Approximate values: calculated results with some random noise added.

This section concerns Sb in the Ru matrix (T = 500 K), whose free energy of segregation to grain boundaries in approximate r²SCAN is -0.65 eV.
Using approximate r²SCAN, we find that the free energy of segregation to grain boundaries for Si in the Co matrix (T = 700 K) is -0.26 eV.
Using approximate r²SCAN, we find that the free energy of segregation to grain boundaries for Fe in the Mo matrix (T = 800 K) is -0.54 eV.
According to approximate r²SCAN, the free energy of segregation to grain boundaries for W in the Ag matrix (T = 450 K) equals about -0.2 eV.
Modelling F in the Cu matrix (T = 450 K) with approximate r²SCAN, one finds that the free energy of segregation to grain boundaries is -1.0 eV.
In the case of Re in Pt at 500 K, the free energy of segregation to grain boundaries from approximate r²SCAN is about 0.0 eV.
Approximate r²SCAN free energy of segregation to grain boundaries for Ru in the Mo matrix (T = 650 K): -0.93 eV.
In this work, the free energy of segregation to grain boundaries for Au in the Ta matrix (T = 650 K) at the approximate r²SCAN level is -0.54 eV.
For Sr in Au at 600 K, the approximate r²SCAN free energy of segregation to grain boundaries is -1.07 eV.
The approximate r²SCAN result for the free energy of segregation to grain boundaries of In in the Cu matrix (T = 650 K) is -0.6 eV.
Estimated free energy of segregation to grain boundaries for Ga in the Ru matrix (T = 800 K) (approximate r²SCAN): -0.74 eV.
Evaluating the free energy of segregation to grain boundaries for O in the Ta matrix (T = 400 K) with approximate r²SCAN gives about -1.42 eV.
At the approximate r²SCAN level, the free energy of segregation to grain boundaries for P in the Ru matrix (T = 600 K) is -1.22 eV.
The approximate r²SCAN prediction for the free energy of segregation to grain boundaries of Mn in the Rh matrix (T = 550 K) is -0.07 eV.
With approximate r²SCAN, the free energy of segregation to grain boundaries for Ge in hcp Co at 550 K is -0.19 eV.
Property: free energy of segregation to grain boundaries; system: S in the W matrix (T = 750 K); approximate r²SCAN value: -3.0 eV.
